Estimated by a model fitted to DFT

1. m-HfO<sub>2</sub>, I<sub>O</sub>–Mn<sub>i</sub> complex: surrogate HSE complex binding energy (neutral pair from neutral constituents, isolated defects minus complex) 1.55 eV
2. wurtzite GaN (P63mc), Mg on Ga's site next to Y on Ga's site: ML-predicted HSE complex binding energy ((Mg<sub>Ga</sub>-Y<sub>Ga</sub>)<sup>0</sup> from Mg<sub>Ga</sub><sup>0</sup> + Y<sub>Ga</sub><sup>0</sup>, isolated defects minus complex) 0.08 eV
3. 4H-SiC (P63mc), Zn on Si's site next to interstitial C: surrogate HSE complex binding energy ((Zn<sub>Si</sub>-C<sub>i</sub>)<sup>+1</sup> from Zn<sub>Si</sub><sup>-1</sup> + C<sub>i</sub><sup>+2</sup>, isolated defects minus complex) 2.67 eV